{"formula": "NaCuSi3S7", "sg": "P31, no. 144", "xc": "ML-DFT (r2SCAN)", "remark": "without LO-TO splitting", "highest phonon wavenumber at q = 0 (without LO–TO splitting) [cm^-1]": 603}
{"formula": "Ba4In2Te2Se5", "sg": "P4/mbm, no. 127", "xc": "ML-r2SCAN+rVV10", "remark": "without LO-TO splitting", "highest phonon wavenumber at q = 0 (without LO–TO splitting) [cm^-1]": 238}
{"formula": "Lu2(HfN2)3", "sg": "R-3c", "xc": "ML-DFT (r2SCAN)", "remark": "without LO-TO splitting", "highest phonon wavenumber at q = 0 (without LO–TO splitting) [cm^-1]": 728}
{"formula": "Sr2PdF6", "sg": "Cmce, no. 64", "xc": "ML-DFT (r2SCAN)", "remark": "without LO-TO splitting", "highest phonon wavenumber at q = 0 (without LO–TO splitting) [cm^-1]": 518}
{"formula": "Sr3SnGe2Se3O18", "sg": "C2/m", "xc": "ML-DFT (r2SCAN)", "remark": "without LO-TO splitting", "highest phonon wavenumber at q = 0 (without LO–TO splitting) [cm^-1]": 824}
{"formula": "Ba2Ag8B2PbS11", "sg": "Pmn21, no. 31", "xc": "ML-r2SCAN+rVV10", "remark": "without LO-TO splitting", "highest phonon wavenumber at q = 0 (without LO–TO splitting) [cm^-1]": 739}
{"formula": "CaAu2F8", "sg": "P4/mcc", "xc": "ML-DFT (r2SCAN)", "remark": "without LO-TO splitting", "highest phonon wavenumber at q = 0 (without LO–TO splitting) [cm^-1]": 623}
{"formula": "HoAg8I4Cl7", "sg": "P-4, no. 81", "xc": "ML-r2SCAN+rVV10", "remark": "without LO-TO splitting", "highest phonon wavenumber at q = 0 (without LO–TO splitting) [cm^-1]": 246}
{"formula": "Ba3Lu4O9", "sg": "R3, no. 146", "xc": "ML-hybrid DFT (HSE06)", "remark": "without LO-TO splitting", "highest phonon wavenumber at q = 0 (without LO–TO splitting) [cm^-1]": 705}
{"formula": "Ni3BI2OF5", "sg": "Immm, no. 71", "xc": "ML-r2SCAN+U", "remark": "without LO-TO splitting", "highest phonon wavenumber at q = 0 (without LO–TO splitting) [cm^-1]": 1356}
{"formula": "RbYO2", "sg": "R-3m", "xc": "ML-r2SCANh", "remark": "without LO-TO splitting", "highest phonon wavenumber at q = 0 (without LO–TO splitting) [cm^-1]": 485}
{"formula": "CuGaBrCl3", "sg": "P1", "xc": "ML-r2SCAN+rVV10", "remark": "without LO-TO splitting", "highest phonon wavenumber at q = 0 (without LO–TO splitting) [cm^-1]": 353}
{"formula": "MgAl5InSiP8", "sg": "P21212", "xc": "ML-DFT (r2SCAN)", "remark": "without LO-TO splitting", "highest phonon wavenumber at q = 0 (without LO–TO splitting) [cm^-1]": 486}
{"formula": "ZrZnGe", "sg": "F-43m, no. 216", "xc": "ML-DFT (r2SCAN)", "remark": "without LO-TO splitting", "highest phonon wavenumber at q = 0 (without LO–TO splitting) [cm^-1]": 216}
{"formula": "Li2Na4Hg2O5", "sg": "P42/mnm, no. 136", "xc": "ML-DFT (r2SCAN)", "remark": "without LO-TO splitting", "highest phonon wavenumber at q = 0 (without LO–TO splitting) [cm^-1]": 645}
{"formula": "In2W2O9", "sg": "Cmce, no. 64", "xc": "ML-r2SCANh", "remark": "without LO-TO splitting", "highest phonon wavenumber at q = 0 (without LO–TO splitting) [cm^-1]": 1024}
{"formula": "Ba2GdAlO5", "sg": "P21/c, no. 14", "xc": "ML-DFT (r2SCAN)", "remark": "without LO-TO splitting", "highest phonon wavenumber at q = 0 (without LO–TO splitting) [cm^-1]": 806}
{"formula": "GeS2", "sg": "P43212", "xc": "ML-DFT (r2SCAN)", "remark": "without LO-TO splitting", "highest phonon wavenumber at q = 0 (without LO–TO splitting) [cm^-1]": 449}
{"formula": "IrSi3As3", "sg": "Cm, no. 8", "xc": "ML-DFT (r2SCAN)", "remark": "without LO-TO splitting", "highest phonon wavenumber at q = 0 (without LO–TO splitting) [cm^-1]": 472}
{"formula": "Cu2CdGeTeSe3", "sg": "Cm, no. 8", "xc": "ML-r2SCAN+rVV10", "remark": "without LO-TO splitting", "highest phonon wavenumber at q = 0 (without LO–TO splitting) [cm^-1]": 259}
{"formula": "Ba25Si6Sn11As34", "sg": "P-1, no. 2", "xc": "ML-r2SCAN+rVV10", "remark": "without LO-TO splitting", "highest phonon wavenumber at q = 0 (without LO–TO splitting) [cm^-1]": 422}
{"formula": "Rb2KOsO4", "sg": "I4/mmm, no. 139", "xc": "ML-r2SCAN+rVV10", "remark": "without LO-TO splitting", "highest phonon wavenumber at q = 0 (without LO–TO splitting) [cm^-1]": 836}
{"formula": "Ca3Si7Ni12Sb6", "sg": "Pm-3, no. 200", "xc": "ML-r2SCAN+rVV10", "remark": "without LO-TO splitting", "highest phonon wavenumber at q = 0 (without LO–TO splitting) [cm^-1]": 388}
{"formula": "CH2O2", "sg": "Pna21, no. 33", "xc": "ML-DFT (r2SCAN)", "remark": "without LO-TO splitting", "highest phonon wavenumber at q = 0 (without LO–TO splitting) [cm^-1]": 3471}
{"formula": "Ba3Bi2O5Se", "sg": "P-4, no. 81", "xc": "ML-DFT (r2SCAN)", "remark": "without LO-TO splitting", "highest phonon wavenumber at q = 0 (without LO–TO splitting) [cm^-1]": 613}
{"formula": "Ba2Sr4Si3S6O3F6", "sg": "P2/c, no. 13", "xc": "ML-DFT (r2SCAN)", "remark": "without LO-TO splitting", "highest phonon wavenumber at q = 0 (without LO–TO splitting) [cm^-1]": 1020}
{"formula": "Li2LaEuTiBi5O13", "sg": "P-421c, no. 114", "xc": "ML-PBEsol+U", "remark": "without LO-TO splitting", "highest phonon wavenumber at q = 0 (without LO–TO splitting) [cm^-1]": 673}
{"formula": "Y3AlC", "sg": "Cmcm, no. 63", "xc": "ML-DFT (r2SCAN)", "remark": "without LO-TO splitting", "highest phonon wavenumber at q = 0 (without LO–TO splitting) [cm^-1]": 427}
{"formula": "ScGaSiO5", "sg": "P21/c, no. 14", "xc": "ML-DFT (r2SCAN)", "remark": "without LO-TO splitting", "highest phonon wavenumber at q = 0 (without LO–TO splitting) [cm^-1]": 1033}
{"formula": "Sc7BiO12", "sg": "P-1, no. 2", "xc": "ML-DFT (r2SCAN)", "remark": "without LO-TO splitting", "highest phonon wavenumber at q = 0 (without LO–TO splitting) [cm^-1]": 675}
{"formula": "Ra4Ca2Hf5SiO18", "sg": "C2/m", "xc": "ML-DFT (r2SCAN)", "remark": "without LO-TO splitting", "highest phonon wavenumber at q = 0 (without LO–TO splitting) [cm^-1]": 864}
{"formula": "C8H7Co2O6P", "sg": "Cc, no. 9", "xc": "ML-DFT (r2SCAN)", "remark": "without LO-TO splitting", "highest phonon wavenumber at q = 0 (without LO–TO splitting) [cm^-1]": 3447}